Machine-learning estimates

Within ML-RPBE, the (011) surface of Fe3Ni3B2 (P21) is found to have an adsorption energy of OH by RPBE of -0.6 eV.